1. LaIn₂Ni₆P₃ (R3̄, No. 148): ML-r2SCAN meta-GGA hyperbolic spectral bandwidth Δ(ħω) 0.00 eV
2. ZnBi₁₁Pt₄W (Immm, No. 71): ML-r2SCAN meta-GGA hyperbolic spectral bandwidth Δ(ħω) 0.00 eV
3. CdSc₆S₅ (C2/m, No. 12): ML-r2SCAN meta-GGA hyperbolic spectral bandwidth Δ(ħω) 0.00 eV
4. Pd₅TlTe (P4/mmm, No. 123): ML-r2SCAN+rVV10 hyperbolic spectral bandwidth Δ(ħω) 0.00 eV
5. Li₂Ni₂Ag₁₁Au₂ (P4₃22, No. 95): ML-r2SCAN meta-GGA hyperbolic spectral bandwidth Δ(ħω) 0.00 eV
6. SrCa₃AlZn₃Cu₃Ge₇ (I4mm, No. 107): ML-r2SCAN meta-GGA hyperbolic spectral bandwidth Δ(ħω) 0.28 eV
7. BaSi9Ir3 (C2/m): ML-r2SCAN meta-GGA hyperbolic spectral bandwidth Δ(ħω) 0.00 eV
8. La₂Pt₆As₃ (I4₁/amd, No. 141): ML-r2SCAN meta-GGA hyperbolic spectral bandwidth Δ(ħω) 0.00 eV
9. Ca₂La₄Ga₂SnPd₆ (Cmmm, No. 65): ML-r2SCAN meta-GGA hyperbolic spectral bandwidth Δ(ħω) 0.00 eV
10. Sn₆As₃P₂S (C2/m, No. 12): ML-r2SCAN meta-GGA hyperbolic spectral bandwidth Δ(ħω) 0.00 eV
11. Y₂NiB₁₀ (Pbam, No. 55): ML-r2SCAN meta-GGA hyperbolic spectral bandwidth Δ(ħω) 0.00 eV
12. PrCo₂Mo₂C (I4/mmm, No. 139): ML-r2SCAN meta-GGA hyperbolic spectral bandwidth Δ(ħω) 0.00 eV
13. LaCuAs (P63/mmc): ML-r2SCAN+rVV10 hyperbolic spectral bandwidth Δ(ħω) 0.00 eV
14. SrY₄P₅ (Immm, No. 71): ML-r2SCAN+rVV10 hyperbolic spectral bandwidth Δ(ħω) 0.00 eV
15. Y4Pb3Ag (R-3m): ML-r2SCAN meta-GGA hyperbolic spectral bandwidth Δ(ħω) 0.00 eV
16. CaPt12Zn3 (P4/mmm): ML-r2SCAN meta-GGA hyperbolic spectral bandwidth Δ(ħω) 0.00 eV